Surrogate-model predictions

We ran estimated r2SCAN+rVV10 on Si(110) covered by TmIn3(110) (remark: this method failed a lab check: work of separation) and found that its W_sep is 2.13 J/m2. When Sr2TiO4(110) covered by NbBO4(100) is calculated with estimated r2SCAN+rVV10, the W_sep is 1.84 J/m2. When P6/mmm NbB2(10-11) on Im-3m Cs(110) is calculated with estimated r2SCAN+rVV10, the W_sep is 0.94 J/m2. When AlB2-type YSi2(10-11) covered by Ti3SiC2(0001) is calculated with estimated r2SCAN+rVV10, the W_sep is 3.52 J/m2. We ran estimated r2SCAN+rVV10 on YbPd(111) covered by Zr2Ni(101) and found that its W_sep is 3.21 J/m2. When Fm-3m YB12(110) on I4/mcm Fe2B(001) is calculated with estimated r2SCAN+rVV10, the W_sep is 4.85 J/m2. When P4/mmm CuAu(110) on I4/m Nb4N5(100) is calculated with estimated r2SCAN+rVV10, the W_sep is 2.26 J/m2. When LaTaO4(001) covered by ThNi2(10-11) is calculated with estimated r2SCAN+rVV10 (remark: this method failed a lab check: work of separation), the W_sep is 1.65 J/m2. When TcP3(100) covered by CuSe2(010) is calculated with estimated r2SCAN+rVV10 (remark: this method failed a lab check: work of separation), the W_sep is 1.42 J/m2. We ran estimated r2SCAN+rVV10 on Zn2SnO4(001) [spinel (100)] covered by Mn3Ga(001) (remark: this method failed a lab check: work of separation) and found that its W_sep is 2.23 J/m2. When TbHg(111) covered by Ru(10-11) is calculated with estimated r2SCAN+rVV10, the W_sep is 3.79 J/m2. When AgAuF4(100) covered by CaTiO3(010) is calculated with estimated r2SCAN+rVV10, the W_sep is 1.09 J/m2.